Values estimated by a neural network for materials that may not exist (not first-principles results):

ML-r2SCAN, without spin-orbit coupling, over all directions gives monoclinic C10H11Cl2NO2 [P21, #4] an effective mass of electrons of 6.8 m_e.

ML-DFT-r2SCAN gives triclinic Na2Nb4O7(SeO3)4 [P-1, #2] an effective mass of electrons of 2.76 m_e.

ML-DFT-r2SCAN predicts that orthorhombic Ga2Zn2Ru2O9 [Pbam, #55] has an effective mass of electrons of 4.0 m_e.

ML-r2SCAN+rVV10 gives tetragonal CePtCl8 [P4/mmm, #123] an effective mass of electrons of 20.4 m_e.

ML-r2SCAN+rVV10 gives monoclinic K2SiS3 [C2/m, #12] an effective mass of electrons of 1.07 m_e.

ML-DFT-r2SCAN predicts that monoclinic Ba5In3HfTa3O18 [P2/m, #10] has an effective mass of electrons of 1.48 m_e.

ML-DFT-r2SCAN predicts that monoclinic Rb3Pb2PaO6 [P21, #4] has an effective mass of electrons of 2.32 m_e.

ML-r2SCAN+rVV10 predicts that triclinic Na2NiRh2Se6 [P-1, #2] has an effective mass of electrons of 0.91 m_e.